ML estimates for real and hypothetical materials (not first-principles results).

formula  symmetry  functional  α_dir(589 nm) [per μm]
Be1 Nd2 O5 Sr1  Pna2₁, #33  ML-r²SCAN shifted to the HSE06 gap  0.0
Np1 O6 Rh1 Sr1  P312, #149  ML-r²SCAN shifted to the HSE06 gap  12.1
O16 P4 Ti5  P1̄, #2  ML-r²SCAN+U shifted to the HSE06 gap  0.2
Tl3BiI4F2  C2  ML-r²SCAN shifted to the HSE06 gap with spin–orbit coupling  0.1
Fr2RbSbBr6  R-3  ML-r²SCAN+rVV10 shifted to the HSE06 gap  0.0
Be3 Mg1 Te4  Pmn2₁, #31  ML-r²SCAN+rVV10 shifted to the HSE06 gap  0.0
Bi1 Cs3 La2 S6  C2/m, #12  ML-r²SCAN shifted to the HSE06 gap with spin–orbit coupling  0.0
FrH2Br3  C2/c  ML-r²SCAN+rVV10 shifted to the HSE06 gap  0.0
C4H2KN3O4  P21/c  ML-r²SCAN+rVV10 shifted to the HSE06 gap  0.0
B12 Cl2 Cu1 H9 O3 S1  Cc, #9  ML-r²SCAN+rVV10 shifted to the HSE06 gap  0.0
Br3 Cl19 Cs8 Zn1  Cmc2₁, #36  ML-r²SCAN+rVV10 shifted to the HSE06 gap  0.0
Bi2 S4 Sr1  Cc, #9  ML-r²SCAN+rVV10 shifted to the HSE06 gap  0.6
CsCeCl14  P1  ML-r²SCAN+rVV10 shifted to the HSE06 gap  0.0
C₁₂H₁₁NO₃  P1̄, #2  ML-r²SCAN+rVV10 shifted to the HSE06 gap  0.0
Cs1 F6 In1 Sr1  Imma, #74  ML-r²SCAN shifted to the HSE06 gap  0.0
Co1 Cu1 Mn3 O8  P1̄, #2  ML-r²SCAN+U shifted to the HSE06 gap  0.0
Rb3CuBr5  Ibam  ML-r²SCAN+rVV10 shifted to the HSE06 gap  7.3
KH  Cmcm  ML-r²SCAN+rVV10 shifted to the HSE06 gap  0.0
O4 Sn1 Ti1  Cmmm, #65  ML-r²SCAN+U shifted to the HSE06 gap  0.0
Cs2 Cu2 Hf1 Pt3 S10  P1̄, #2  ML-r²SCAN+rVV10 shifted to the HSE06 gap  2.5
C4H6N11NaO2  C2/c  ML-r²SCAN+rVV10 shifted to the HSE06 gap  0.0
C₁₂H₁₂F₁₂  P1̄, #2  ML-r²SCAN+rVV10 shifted to the HSE06 gap  0.0
La5Sn3O11F5  P1  ML-r²SCAN+rVV10 shifted to the HSE06 gap  0.0
Cd3 Cs2 F8  C2/m, #12  ML-r²SCAN+rVV10 shifted to the HSE06 gap  0.0
CaVO3  Cmcm  ML-r²SCAN+U shifted to the HSE06 gap  0.0
Li6MoN4  P42/nmc  ML-r²SCAN shifted to the HSE06 gap  0.0
Zn3Ni2O8  P-1  ML-r²SCAN+U shifted to the HSE06 gap  3.5
Pt2NiO4  Cc  ML-r²SCAN+U shifted to the HSE06 gap  16.1
H1 N5 Sc4  P2₁/c, #14  ML-r²SCAN+rVV10 shifted to the HSE06 gap  1.1
CrH8C10O4F6  P-1  ML-r²SCAN+rVV10 shifted to the HSE06 gap  0.0
Co1 Ge4 H12 N2 O6 S2  P2₁/c, #14  ML-r²SCAN+rVV10 shifted to the HSE06 gap  0.0
ordered Cs₀.₆₂₅Rb₀.₃₇₅F  R3̄m, #166  ML-r²SCAN+rVV10 shifted to the HSE06 gap  0.0